Within an ML model of a dielectric-dependent hybrid with spin–orbit coupling, the interface of β-Ga₂O₃ with β-Al₁.₂₅In₀.₅Ga₀.₂₅O₃, strained to β-Al₀.₂₅Ga₁.₇₅O₃ (001) (remark: this method failed a lab check) is found to have a hole barrier from the first layer into the second of 0.07 eV.
Within an ML model of a dielectric-dependent hybrid with spin–orbit coupling, β-Al0.25In0.25Ga1.5O3/β-Al1.5Ga0.5O3 on β-Ga2O3(010) (remark: this method failed a lab check) is found to have a hole barrier from the first layer into the second of 0.14 eV.
Within an ML model of a dielectric-dependent hybrid with spin–orbit coupling, the interface of β-Al₀.₇₅In₀.₂₅GaO₃ with β-(Al₀.₂₅Ga₀.₇₅)₂O₃, strained to β-AlGaO₃ (2̄01) (remark: this method failed a lab check) is found to have a hole barrier from the first layer into the second of 0.15 eV.
Within an ML model of a dielectric-dependent hybrid with spin–orbit coupling, the interface of BaTi₀.₅Ge₀.₅O₃ with LaIn₀.₂₅Lu₀.₇₅O₃, strained to Na₀.₅Ag₀.₅SbO₃ (001) (remark: this method failed a lab check) is found to have a hole barrier from the first layer into the second of -0.53 eV.
the interface of KTa₀.₇₅Sb₀.₂₅O₃ with PbHf₀.₇₅Ti₀.₂₅O₃, strained to PbTiO₃ (001) was studied in an ML model of a dielectric-dependent hybrid with spin–orbit coupling (remark: this method failed a lab check), where its hole barrier from the first layer into the second equals -1.40 eV.
the interface of β-(Al₀.₇₅Ga₀.₂₅)₂O₃ with β-(Al₀.₆₂₅Ga₀.₃₇₅)₂O₃, strained to β-Ga₂O₃ (010) was studied in an ML model of a dielectric-dependent hybrid with spin–orbit coupling (remark: this method failed a lab check), where its hole barrier from the first layer into the second equals -0.06 eV.
PbHfO3/CaSnO3 on CaZrO3(001) was studied in an ML model of a dielectric-dependent hybrid with spin–orbit coupling (remark: this method failed a lab check), where its hole barrier from the first layer into the second equals 1.52 eV.
BiAl0.25Y0.75O3/BaZr0.5Sn0.5O3 on Ba0.5Pb0.5SnO3(001) was studied in an ML model of a dielectric-dependent hybrid with spin–orbit coupling (remark: this method failed a lab check), where its hole barrier from the first layer into the second equals 1.26 eV.
Within an ML model of a dielectric-dependent hybrid with spin–orbit coupling, the interface of SrSn₀.₂₅Ti₀.₇₅O₃ with SrZrO₃, strained to SrTiO₃ (001) (remark: this method failed a lab check) is found to have a hole barrier from the first layer into the second of 0.47 eV.
Within an ML model of a dielectric-dependent hybrid with spin–orbit coupling, the interface of β-Al₀.₅In₀.₂₅Ga₁.₂₅O₃ with β-(Al₀.₆₂₅Ga₀.₃₇₅)₂O₃, strained to β-Al₀.₅Ga₁.₅O₃ (010) (remark: this method failed a lab check) is found to have a hole barrier from the first layer into the second of 0.19 eV.
Within an ML model of a dielectric-dependent hybrid with spin–orbit coupling, La0.5Bi0.5ScO3/LaScO3 on AgNbO3(001) (remark: this method failed a lab check) is found to have a hole barrier from the first layer into the second of 0.83 eV.
β-Al1.5In0.25Ga0.25O3/β-Al0.75In0.5Ga0.75O3 on β-Al1.5Ga0.5O3(−201) was studied in an ML model of a dielectric-dependent hybrid with spin–orbit coupling (remark: this method failed a lab check), where its hole barrier from the first layer into the second equals -0.50 eV.